Within ML-r2SCAN with HSE06 band edges, the Pt₃Pb/CdZnTe₂ (110) contact (remark: this method failed a lab check) is found to have an electron Schottky barrier of 0.67 eV.

Within ML-r2SCAN+U, DyNi₂O₄ in No. 88 (T/K = 300) is found to have a lattice contribution to thermal conductivity in the isotopically pure limit of 12.3 W/(m·K).

Within ML-DFT-r2SCAN, Sc8CuIn3 in P63mc is found to have a plasma frequency ωp of 1.04 eV.

the (331) HfInZn₂ surface in No. 225 was studied in ML-DFT-PBEsol, where its γ_surf equals 1.42 J m-2.

the BaHf₀.₇₅Ge₀.₂₅O₃/BaSnO₃ interface, pseudomorphic on PrScO₃(001) was studied in an ML model of a dielectric-dependent hybrid + SOC (remark: this method failed a lab check), where its valence-band edge of BaHf₀.₇₅Ge₀.₂₅O₃ above that of BaSnO₃ equals 0.24 eV.

HfMg₄N₄ in No. 58 was studied in ML-DFT-r2SCAN (remark: without LO-TO splitting), where its highest optical phonon frequency at Γ equals 777 cm^-1.

Ba₄O₁₂Ta₂W in No. 160 was studied in ML-DFT-r2SCAN, where its static εr equals 46.3.

Within an ML model of an optimally tuned hybrid with spin-orbit coupling, AlGeAs in P3m1 is found to have a predicted band gap of 1.30 eV.